{"compound": "HgGa2S4", "space_group": "I-4", "system": "at 300 K", "method": "ML-r2SCAN+rVV10", "κ_lat without phonon-isotope scattering [W/(m K)]": 2.51}
{"compound": "B2 S2 Se1", "space_group": "Immm", "system": "temperature: 300 K", "method": "ML-r2SCAN", "κ_lat without phonon-isotope scattering [W/(m K)]": 31.0}
{"compound": "Bi25BO40", "space_group": "P23", "system": "temperature: 300", "method": "ML-r2SCAN", "mean κ_lat at 300 K with no phonon–isotope scattering (r2SCAN phonon BTE) [W/(m K)]": 0.72}
{"compound": "As1 Mn1 O7 Re1", "space_group": "P-3", "system": "temperature: 300 K", "method": "ML-r2SCAN+U", "κ_lat without phonon-isotope scattering [W/(m K)]": 3.4}
{"compound": "Ca3 Ge2 Hf1 O9", "space_group": "Pbca", "system": "temperature: 300 K", "method": "ML-r2SCAN", "κ_lat without phonon-isotope scattering [W/(m K)]": 2.80}
{"compound": "Sr2B2O5", "space_group": "P-1", "method": "ML-r2SCAN", "mean κ_lat at 300 K with no phonon–isotope scattering (r2SCAN phonon BTE) [W/(m K)]": 2.51}
{"compound": "Al1 As1 Se2 Zn2", "space_group": "Cmc21", "system": "temperature: 300", "method": "ML-r2SCAN", "mean κ_lat at 300 K with no phonon–isotope scattering (r2SCAN phonon BTE) [W/(m K)]": 12.9}
{"compound": "H4 K2 Mg1", "space_group": "I4/mmm", "system": "temperature: 300 K", "method": "ML-r2SCAN", "κ_lat without phonon-isotope scattering [W/(m K)]": 8.6}
{"compound": "Ga3 S4 Tl1", "space_group": "P3m1", "method": "ML-r2SCAN+rVV10", "mean κ_lat at 300 K with no phonon–isotope scattering (r2SCAN phonon BTE) [W/(m K)]": 5.5}
{"compound": "Ba5 O4 Te1", "space_group": "P21/m", "system": "temperature: 300 K", "method": "ML-r2SCAN+rVV10", "κ_lat without phonon-isotope scattering [W/(m K)]": 1.25}
{"compound": "Cu2 Ge1 Mg1 Se4", "space_group": "I-4", "system": "temperature: 300 K", "method": "ML-r2SCAN", "κ_lat without phonon-isotope scattering [W/(m K)]": 4.5}
{"compound": "Al1 Ba1 Na1 S3", "space_group": "Pnma", "system": "temperature: 300 K", "method": "ML-r2SCAN+rVV10", "κ_lat without phonon-isotope scattering [W/(m K)]": 1.40}
{"compound": "Al3 As2 Ba1 K1 O11", "space_group": "P-1", "system": "temperature: 300 K", "method": "ML-r2SCAN", "κ_lat without phonon-isotope scattering [W/(m K)]": 1.73}
{"compound": "Ca3 Si4 Sr5", "space_group": "Pm", "system": "temperature: 300", "method": "ML-r2SCAN", "mean κ_lat at 300 K with no phonon–isotope scattering (r2SCAN phonon BTE) [W/(m K)]": 1.25}
{"compound": "F6 Mg1 Rb1 Sc1", "space_group": "Imma", "system": "temperature: 300", "method": "ML-r2SCAN", "mean κ_lat at 300 K with no phonon–isotope scattering (r2SCAN phonon BTE) [W/(m K)]": 1.45}
{"compound": "Nd2O2Te", "space_group": "I4/mmm", "system": "temperature: 300", "method": "ML-r2SCAN", "mean κ_lat at 300 K with no phonon–isotope scattering (r2SCAN phonon BTE) [W/(m K)]": 7.4}
{"compound": "Ba4 Rb1 Sb3 Te1", "space_group": "I4/mcm", "system": "temperature: 300 K", "method": "ML-r2SCAN+rVV10", "κ_lat without phonon-isotope scattering [W/(m K)]": 1.10}
{"compound": "La1 Rb2 S4 Y1", "space_group": "P2/m", "system": "temperature: 300 K", "method": "ML-r2SCAN+rVV10", "κ_lat without phonon-isotope scattering [W/(m K)]": 3.01}
{"compound": "Ca1 O9 Ti4", "space_group": "Pmmn", "system": "temperature: 300 K", "method": "ML-r2SCAN", "κ_lat without phonon-isotope scattering [W/(m K)]": 3.9}
{"compound": "Cd4 S1 Se3", "space_group": "Pmn21", "method": "ML-r2SCAN+rVV10", "mean κ_lat at 300 K with no phonon–isotope scattering (r2SCAN phonon BTE) [W/(m K)]": 4.9}
{"compound": "Cu3H4Pb12O17", "space_group": "Pnma", "method": "ML-r2SCAN+rVV10", "mean κ_lat at 300 K with no phonon–isotope scattering (r2SCAN phonon BTE) [W/(m K)]": 1.27}
{"compound": "Ag2 Nb4 O11", "space_group": "R-3c", "method": "ML-r2SCAN", "mean κ_lat at 300 K with no phonon–isotope scattering (r2SCAN phonon BTE) [W/(m K)]": 1.39}
{"compound": "Al2 Ir1 Te4", "space_group": "I4/m", "system": "temperature: 300", "method": "ML-r2SCAN+rVV10", "mean κ_lat at 300 K with no phonon–isotope scattering (r2SCAN phonon BTE) [W/(m K)]": 8.0}
{"compound": "Ba1 Te4 Y2", "space_group": "Pnma", "method": "ML-r2SCAN", "mean κ_lat at 300 K with no phonon–isotope scattering (r2SCAN phonon BTE) [W/(m K)]": 1.66}